Values estimated by a neural network for real and hypothetical materials:

We ran ML-DFT-HSE06 on Sr2CaBeO4 [P2_1/c] and found that its predicted band gap is 5.2 eV.

We ran ML-DFT-HSE06 on KBaSbCl6 [P312] and found that its predicted band gap is 4.3 eV.

We ran ML-DFT-HSE06 on LiNb3O8 [Cmmm] and found that its predicted band gap is 3.5 eV.

We ran ML-DFT-HSE06 on KNaAg2Te2 [C2/m] and found that its predicted band gap is 1.2 eV.

When K3BaMg2Cl9 [R-3] is calculated with ML-DD-r2SCANH with spin-orbit coupling, the predicted band gap is 8.6 eV.

We ran ML-GW (G₀W₀@r2SCAN) on CaTi2O4 [I4_122] and found that its predicted band gap is 1.3 eV.

We ran ML-DFT-HSE06 on CdMn2Te2I2 [P-4m2] and found that its predicted band gap is 2.8 eV.

We ran ML-DFT-HSE06 on Sr5Sc2O8 [C2/m] and found that its predicted band gap is 4.7 eV.